Values estimated by a neural network (not calculations).

Ba4NiAs2 [I-42d] / ML-r2SCAN+rVV10 and r2SCAN / size of hydrostatic d: 0.08 pC/N
Zn₂TeS [P4₁2₁2] / ML-r2SCAN / size of hydrostatic d: 0.05 pC/N
ScTeBiO₆ [P4₂nm] / ML-r2SCAN and HSE06 / size of hydrostatic d: 3.21 pC/N
Mg₂GeSiN₄ [Pmn2₁] / ML-r2SCAN / size of hydrostatic d: 0.56 pC/N
In2W3N8 [P-6m2] / ML-r2SCAN / size of hydrostatic d: 0.53 pC/N
AgHg2AlSe4 [I-42m] / ML-r2SCAN+rVV10 and r2SCAN / size of hydrostatic d: 0.00 pC/N
GaBN2 [P-4m2] / ML-r2SCAN / size of hydrostatic d: 0.00 pC/N
WInCoO₆ [P312] / ML-r2SCAN+U / size of hydrostatic d: 0.19 pC/N